{"formula": "TiNi on InGaP2(001)", "xc": "ML-r²SCAN", "interface energy [J/m²]": -0.45}
{"formula": "trigonal Sc₂MnN₃(101̄2) surface", "sg": "P3̄m1, no. 164", "xc": "ML-RPBE", "adsorption energy of O by RPBE [eV]": 0.33}
{"formula": "Fm-3m TbAs(100) on Pnma Ca3SiO(100)", "xc": "ML-r²SCAN+rVV10 with HSE06 band edges", "remark": "this method failed a lab check; 4f levels left out", "electron barrier [eV]": 1.03}
{"formula": "monoclinic SiOSe", "sg": "P2₁/c, no. 14", "xc": "ML-r²SCAN", "shear modulus [GPa]": 10.1}
{"formula": "monoclinic Y₄CuTe₂Se", "sg": "P2/m, no. 10", "xc": "ML-r²SCAN+rVV10", "energy of formation [eV per atom]": -1.35}
{"formula": "orthorhombic iron diselenide", "sg": "Pnnm, no. 58", "case": "iodine at the selenium position (ISe), at the defect's most favorable μ limit", "xc": "ML-r²SCAN with HSE06 band edges", "remark": "further charges may be stable", "formation energy with Fermi level in mid gap [eV]": 3.08}
{"formula": "monoclinic Ca₂PtPuO₆", "sg": "C2/m, no. 12", "xc": "ML-r²SCAN", "mean electron mass [electron masses]": 5.7}
{"formula": "orthorhombic AgCrSnSe₂O₂", "sg": "Imm2, no. 44", "case": "T/K = 300", "xc": "ML-r²SCAN", "isotopically pure lattice thermal conductivity [W/(m K)]": 2.27}